These calculated values have been blurred a little, so none is exact

monoclinic Ga2O3, Sn on the Ga sublattice paired with substitutional C on the O site at nearest-neighbour distance by approximate HSE06 (remark: C_O–Sn_Ga(+5) may not be converged) -> binding energy (positive if they attract) (C_O(+4) + Sn_Ga(+1) → C_O–Sn_Ga(+5)) -1.03 eV